ML-r²SCAN predicts that the (001) surface of SrIr2Si2 in I4/mmm has a surface energy of 1.12 J/m².
ML-r2SCAN+rVV10 with HSE06 band edges gives a Ta4AlC3(0001) (P6_3/mmc)/magnesium sulfide (100) (Fm-3m) stack, fit 2 (remark: this method failed a lab check) an electron barrier of 0.27 eV.
ML-GGA-PBEsol predicts that a (131) slab of Ba6Cu4In7La6Sn7 in C2/m has a surface energy of 0.77 J/m².
ML-r²SCAN predicts that the point defect v_N^{×} in FeN4Nb3 in P4/mmm (N-rich) has a formation energy of 0.73 eV.
ML-r²SCAN predicts that amorphous Si-Mg-B-O-N (cation ratio Si:Mg:B = 61:27:12, N/(N+O) = 0.49) (remark: a learned potential made the glass) has a static dielectric constant of 7.7.
ML-r2SCAN+rVV10 gives BiSb2Sn in Cmmm a plasma frequency of 8.51 eV.
ML-GW (G0W0 from r2SCAN) gives GdHg2Se4Tb in Pmn2_1 (remark: 4f levels left out) a predicted band gap of 1.74 eV.
ML-r²SCAN gives Mg3La on SiGe(001) an interface energy of -0.40 J/m².